Surrogate-model predictions

orthorhombic CaTi2O4(001) grown on cubic TaN(100) by ML-r²SCAN+rVV10 -> work of separation 1.9 J/m²
NiAs-type RhTe(10-10) grown on orthorhombic ScAlO3(100) by ML-r²SCAN+rVV10 (remark: this method failed a lab check: work of separation) -> work of separation 0.4 J/m²
hexagonal Ti(10-10) grown on orthorhombic V2B3(111) by ML-r²SCAN+rVV10 -> work of separation 5.3 J/m²
cubic HgF2(111) grown on rhombohedral CuInO2(01-12) by ML-r²SCAN+rVV10 -> work of separation 1.4 J/m²
P-31c Ti3O(10-10) on P63mc BeO(0001)B by ML-r²SCAN+rVV10 (remark: this method failed a lab check: work of separation) -> work of separation 2.3 J/m²
Ga-terminated Ti2GaC(0001)–Cu(001) interface by ML-r²SCAN+rVV10 (remark: this method has passed no lab check, and failed one on pairs that react) -> work of separation 3.2 J/m²
cubic GaP(111)A grown on hexagonal SrCuAs(0001) by ML-r²SCAN+rVV10 -> work of separation 0.9 J/m²
Rh(001) on TeO2(101) (paratellurite structure) by ML-r²SCAN+rVV10 (remark: this method failed a lab check: a work of adhesion's change between two substrates) -> work of separation 1.3 J/m²
monoclinic NdS2(100) grown on cubic PbTiO3(110) by ML-r²SCAN+rVV10 -> work of separation 1.2 J/m²
orthorhombic Pt2Ge3(201) grown on trigonal MgBr2(0001) by ML-r²SCAN+rVV10 (remark: this method failed a lab check: work of separation) -> work of separation 0.3 J/m²
cubic CoSi(100) grown on cubic MgAg(100) by ML-r²SCAN+rVV10 -> work of separation 2.3 J/m²
trigonal Cs2PtC2(10-10) grown on cubic CdS(110) by ML-r²SCAN+rVV10 -> work of separation 0.4 J/m²
cubic Co3O4(100) grown on cubic RuS2(100) by ML-r²SCAN+rVV10 -> work of separation 2.1 J/m²
CsCl-type VTc(111) grown on cubic SrSe(100) by ML-r²SCAN+rVV10 (remark: this method failed a lab check: work of separation) -> work of separation 1.3 J/m²
cubic Ti2C(100) grown on cubic KCl(100) by ML-r²SCAN+rVV10 (remark: this method failed a lab check: work of separation) -> work of separation 0.5 J/m²
MoO2(100)–Au(001) interface by ML-r²SCAN+rVV10 (remark: this method has passed no lab check, and failed one on pairs that react) -> work of separation 1.1 J/m²